Crystal  Symmetry  System  Method  Remark  Result
triclinic Mg4OSeTe2  P1  -  ML-r2SCAN meta-GGA  -  CBM effective mass 0.234 m_e
CdAgZnAlTe4  I-4  (211) surface  ML-r2SCAN+rVV10  -  surface energy γ 0.49 J m⁻²
tetragonal BCu2RbSe4  I-42m  -  ML-r2SCAN+rVV10  -  shear modulus 16.8 GPa
Fm-3m AcH2(111) on P41212 TeO2(101)  -  -  ML-r2SCAN+rVV10 with HSE06 band edges  this method failed a lab check  n-type SBH 0.98 eV
tetragonal NaS2  I-42d  -  ML-r2SCAN meta-GGA  -  m_h* 6.4 m_e
(105)-oriented tetragonal P2Ru2Sc surface  I4/mmm  -  ML-r2SCAN meta-GGA  -  work function 3.98 eV
(311)-oriented tetragonal CoMn3 surface  P4/mmm  -  ML-r2SCAN meta-GGA  -  surface energy γ 2.09 J m⁻²
(061)-oriented orthorhombic IrO4Ti surface  Cmmm  -  ML-r2SCAN meta-GGA  -  work function 5.85 eV
triclinic Ca3CuO15PtW3  P-1  -  ML-r2SCAN and HSE06  -  electronic part of the relative permittivity (ε_el) 4.17
hexagonal Bi3CuTi5  P63/mcm  -  ML-PBEsol with spin–orbit coupling  -  intrinsic resistivity at 300 K 75 uOhm cm
Ta0.86Si0.14O2.43 glass  -  -  ML-r2SCAN+rVV10  a learned potential made the glass  E-modulus 87 GPa
(111)-oriented orthorhombic KMg4P3 surface  Cmcm  from the bulk band edges  ML-HSE06 hybrid DFT  -  valence band maximum below the vacuum level 3.87 eV
CsBaVSe4  P21/m  -  ML-r2SCAN+rVV10  -  CBM effective mass 2.17 m_e
hexagonal C2Ge2Nb2Ta  P63/mmc  V(Ta)⁰, Ta-rich  ML-r2SCAN meta-GGA  -  formation energy 2.84 eV
In0.125Al0.875P/GaP on AlAs0.5P0.5(001)  -  -  ML-HSE06 with spin–orbit coupling  this method failed a lab check  ΔE_c (GaP relative to In0.125Al0.875P) 0.28 eV
monoclinic InGa3N4(010) [wurtzite (11-20)] with a monoclinic B4C(010) overlayer  -  -  ML-r2SCAN+rVV10 with HSE06 band edges  -  ΔE_v (B4C relative to InGa3N4) 0.54 eV